These calculated values have been blurred a little, so none is exact

3C-SiC, S interstitial carrying total charge 0 by approximate r2SCAN (remark: r2SCAN's barrier changed by +0.32 eV from the smaller supercell to the larger, so it may not be converged in the cell's size) -> migration barrier (in all three dimensions) 0.98 eV
zinc-blende CdTe, substitutional As on the Te site paired with a vacant Te site at nearest-neighbour distance by approximate HSE06 (remark: the host may rearrange around As_Te–v_Te(-1)) -> binding energy (positive if they attract) (As_Te(-1) + v_Te(0) → As_Te–v_Te(-1)) 0.33 eV
monoclinic HfO2 [P21/c], N_O-F_i pair by approximate HSE06 (remark: N_O–F_i(+4) can rearrange into a lower defect; the host may rearrange around N_O–F_i(+4); N_O–F_i(+3) can rearrange into a lower defect; the host may rearrange around N_O–F_i(+3); N_O–F_i can rearrange into a lower defect) -> transition level above valence band (+4/+3) 0.89 eV
diamond cubic Si [Fd-3m], Ga on Si's site next to Sn on Si's site by approximate HSE06 (remark: Ga_Si–Sn_Si(+1) may not be converged) -> association energy for Ga_Si(-1) + Sn_Si(0) + 2 h⁺ → Ga_Si–Sn_Si(+1) 0.52 eV
β-Ga2O3 [C2/m], Ti occupying one Ga site adjacent to O at an interstitial site by approximate HSE06 -> transition level above valence band (+1/-1) 2.85 eV
cubic BAs, nearest-neighbor pair of a V_As vacancy and beryllium replacing a boron atom by approximate HSE06 (remark: Be_B–v_As(-1) can rearrange into a lower defect; Be_B–v_As can rearrange into a lower defect; v_As(0) can rearrange into a lower defect) -> pair binding energy at total charge -1 1.09 eV
alpha-Al2O3 [R-3c], H_i defect in the first coordination shell of Ca substituting for Al by approximate HSE06 -> +1/0 level below the conduction band minimum 7.28 eV
α-quartz SiO2, one B atom in place of a host Si atom adjacent to substitutional P on the Si site by approximate HSE06 -> binding energy (positive if they attract) (B_Si(-1) + P_Si(+1) → B_Si–P_Si(0)) 0.99 eV
wurtzite GaN [P63mc], Sn replacing a Ga atom paired with a N_i interstitial by approximate HSE06 -> stabilization energy of the pair in Sn_Ga(+1) + N_i(-1) → Sn_Ga–N_i(0) 0.72 eV
zircon, ZrSiO4, nearest-neighbor pair of substitutional N on the O sublattice and La substituting for Zr by approximate HSE06 -> transition level for +1/0 relative to the VBM 1.39 eV
2H-AlN, N vacancy beside Sc in place of one Al atom by approximate HSE06 -> +1/0 charge-state transition energy above the VBM 3.34 eV
β-Si3N4, C occupying one Si site in the first coordination shell of a single Ti atom replacing Si by approximate HSE06 -> binding energy when E_F lies at mid-gap -0.08 eV
Si2N2O [Cmc21], vacancy of O next to a vacancy of Si by approximate HSE06 (remark: the host may rearrange around v_O–v_Si(+2); a lower state of v_O–v_Si(+2) may be missing; v_Si can rearrange into a lower defect) -> energy gain upon v_O(+2) + v_Si(0) → v_O–v_Si(+2) 4.11 eV
bixbyite In2O3 [Ia-3], Mg occupying one In site directly beside Mg on the In sublattice by approximate HSE06 -> binding energy for E_F pinned at the conduction band's bottom -0.14 eV
rock-salt MgO, N_O–V_O complex [+1] by approximate HSE06 -> diffusion barrier (in all three dimensions) 2.32 eV
Hf0.5Zr0.5O2 in hafnia's polar orthorhombic form, with Hf and Zr in alternate (001) planes, Y at a site normally held by Zr directly beside Ga at a site normally held by Hf by approximate HSE06 (remark: the host may rearrange around Ga_Hf–Y_Zr(+1)) -> +1/0 ionization level above the VBM 0.45 eV
zinc-blende GaAs [F-43m], interstitial H beside a Ga atom occupying an As site by approximate HSE06 -> binding energy for E_F pinned at mid-gap 1.64 eV
rhombohedral LaAlO3, nearest-neighbour configuration of a vacancy on the Al sublattice and Ca substituting for La by approximate HSE06 -> binding energy (positive if they attract) (Fermi level at the conduction band's bottom) -0.76 eV
wurtzite ZnO [P63mc], nearest-neighbour pair of Li at a site normally held by Zn and N occupying one O site by approximate HSE06 (remark: the host may rearrange around Li_Zn–N_O(+2)) -> ε(+2/-1) referenced to the valence band edge 1.49 eV
α-SnO, In on Sn's site next to a vacancy of O by approximate HSE06 -> neutral complex dissociation energy 0.61 eV
BN [F-43m], In atom at an interstitial site carrying total charge +1, zinc-blende by approximate r2SCAN -> migration barrier (in all three dimensions) 6.37 eV
zinc-blende InP [F-43m], C on the P site paired with a Sn atom occupying an In site by approximate HSE06 -> complex binding energy for total charge 0 0.67 eV
α-quartz GeO2 [P3121], complex of a H atom at an interstitial site and a H interstitial by approximate HSE06 -> (+2/0) level measured from the valence band maximum 3.33 eV
baddeleyite (ZrO2), 1NN complex of Nb occupying one Zr site with a vacant O site by approximate HSE06 -> binding energy (positive if they attract) (between neutral defects) 0.59 eV